Estimated by a model fitted to DFT

At the ML-r²SCAN+rVV10 level, hexagonal YCu₅ (112̄1) on hexagonal Zr (0001) shows a work of interfacial separation of 3.32 J m-2. According to ML-r²SCAN+rVV10, cubic Mo₃Ge (100) on cubic ScSe (100) has a work of interfacial separation of 1.98 J m-2. At the ML-r²SCAN+rVV10 level, hexagonal Nb₂GaC (101̄0) on cubic ZrN (100) shows a work of interfacial separation of 2.74 J m-2. According to ML-r²SCAN+rVV10, trigonal BiPO₄ (101̄0) on trigonal CaZn₂As₂ (0001) has a work of interfacial separation of 0.53 J m-2. At the ML-r²SCAN+rVV10 level, tetragonal Gd₂BiO₂ (001) on cubic TbZn (100) shows a work of interfacial separation of 2.61 J m-2. At the ML-r²SCAN+rVV10 level, cubic Rb₂Se (111) on tetragonal ZnF₂ (100) shows a work of interfacial separation of 0.32 J m-2. At the ML-r²SCAN+rVV10 level, hexagonal VB₂ (101̄1) on cubic Ni₃Si (110) shows a work of interfacial separation of 4.01 J m-2. According to ML-r²SCAN+rVV10, tetragonal LaOCl (001) on orthorhombic PbBi₂S₄ (001) has a work of interfacial separation of 0.31 J m-2. At the ML-r²SCAN+rVV10 level, hexagonal Tm (0001) on rhombohedral LaAlO₃ (101̄1) (remark: this method failed a lab check: work of separation) shows a work of interfacial separation of 2.29 J m-2. At the ML-r²SCAN+rVV10 level, I-4 Zr3Te(100) on P6/mmm YB2(11-20) shows a work of interfacial separation of 3.19 J m-2. At the ML-r²SCAN+rVV10 level, P4/mmm TiAlN2(110) [rock salt (100)] on Pnma CoB(110) shows a work of interfacial separation of 2.73 J m-2. According to ML-r²SCAN+rVV10, R-3 Mo3Te4(10-11) on R-3m Ba3V2O8(0001) (remark: this method failed a lab check: work of separation) has a work of interfacial separation of 0.35 J m-2. According to ML-r²SCAN+rVV10, cubic CoAl (100) on orthorhombic Ag₂SO₄ (111) (remark: this method failed a lab check: work of separation) has a work of interfacial separation of 2 J m-2. According to ML-r²SCAN+rVV10, P-6m2 LiPd(10-11) on Fm-3m BaF2(111) (remark: this method failed a lab check: work of separation) has a work of interfacial separation of 0.74 J m-2. At the ML-r²SCAN+rVV10 level, TaN (101̄0) (P6̄2m) on cubic ZnRh₂O₄ (111) (remark: this method failed a lab check: work of separation) shows a work of interfacial separation of 4.21 J m-2. At the ML-r²SCAN+rVV10 level, monoclinic NbTe₂ (101̄) on tetragonal NbIr (101) shows a work of interfacial separation of 1.6 J m-2. At the ML-r²SCAN+rVV10 level, orthorhombic Co₂Si (100) on tetragonal Ti₅Se₄ (110) shows a work of interfacial separation of 2.95 J m-2. According to ML-r²SCAN+rVV10, orthorhombic NiSi (011) on cubic KF (100) (remark: this method failed a lab check: work of separation) has a work of interfacial separation of 0.59 J m-2. At the ML-r²SCAN+rVV10 level, tetragonal ZnF₂ (110) on cubic YPtSb (110) shows a work of interfacial separation of 1.37 J m-2. According to ML-r²SCAN+rVV10, Im-3m Ir3Ge7(100) on Fm-3m InTe(100) has a work of interfacial separation of 1.13 J m-2. At the ML-r²SCAN+rVV10 level, hexagonal NbB₂ (112̄0) on tetragonal IrO₂ (100) shows a work of interfacial separation of 3.59 J m-2. At the ML-r²SCAN+rVV10 level, orthorhombic MoP₂ (010) on orthorhombic ScGe (001) shows a work of interfacial separation of 1.7 J m-2. According to ML-r²SCAN+rVV10, hexagonal BaNiO₃ (101̄0) on monoclinic Pb₂O₃ (102̄) has a work of interfacial separation of 0.66 J m-2. At the ML-r²SCAN+rVV10 level, P213 PtAl(110) on C2/m NbAs2(20-1) shows a work of interfacial separation of 2.39 J m-2.